Estimates for ideal, clean interfaces

When tetragonal TiH<sub>2</sub> (101) on tetragonal V<sub>3</sub>S (101) is calculated with ML-r²SCAN+rVV10, the work of separation per unit area is 2.7 J m⁻².

When R-3 CaSnF6(01-12) on P42/mnm GeO2(110) is calculated with ML-r²SCAN+rVV10, the work of separation per unit area is 0.7 J m⁻².

We ran ML-r²SCAN+rVV10 on cubic YB<sub>6</sub> (110) on orthorhombic MgB<sub>7</sub> (010) (remark: this method failed a lab check: work of separation) and found that its work of separation per unit area is 3 J m⁻².

We ran ML-r²SCAN+rVV10 on orthorhombic BaAg<sub>2</sub> (011) on orthorhombic ZrSi (001) and found that its work of separation per unit area is 1.4 J m⁻².

When I41md TaP(001) on P63/mmc Be(10-11) is calculated with ML-r²SCAN+rVV10, the work of separation per unit area is 4.5 J m⁻².

We ran ML-r²SCAN+rVV10 on cubic BaSe (100) on orthorhombic TlF (100) and found that its work of separation per unit area is 0.3 J m⁻².

We ran ML-r²SCAN+rVV10 on I4/mcm Ni2B(110) on P3121 BiPO4(0001) (remark: this method failed a lab check: work of separation) and found that its work of separation per unit area is 1.6 J m⁻².

We ran ML-r²SCAN+rVV10 on I41md TaP(101) on I41/amd TiO2(101) (remark: this method failed a lab check: work of separation) and found that its work of separation per unit area is 1 J m⁻².

We ran ML-r²SCAN+rVV10 on Pnma Co2Si(001) on Imm2 Cu2SnTe3(101) and found that its work of separation per unit area is 2.1 J m⁻².

When Fddd TiGe2(111) on Fm-3m Pb(111) is calculated with ML-r²SCAN+rVV10, the work of separation per unit area is 1 J m⁻².

When K(110) on PbWO4(101) (scheelite structure) is calculated with ML-r²SCAN+rVV10 (remark: this method failed a lab check: a work of adhesion's change between two substrates), the interface separation energy is 0.8 J m⁻².

We ran ML-r²SCAN+rVV10 on hexagonal AlN (0001)A on SnSe (100) (Pnma) and found that its work of separation per unit area is 1.6 J m⁻².